orthorhombic Ru7Ir2Gd in Pmn2_1, orthorhombic / ML-DFT-r2SCAN / reflectance (dip in reflectance) 64.8 %
tetragonal InAu2Sb in P4/mmm, tetragonal / ML-DFT-r2SCAN / reflectance (dip in reflectance) 77.4 %
tetragonal Li4V2GeAuC2 in P4/mmm, tetragonal / ML-DFT-r2SCAN / reflectance (dip in reflectance) 41.7 %
cubic Ir6Pd7Zr4 in Im-3m, cubic / ML-DFT-r2SCAN / reflectance (dip in reflectance) 53.2 %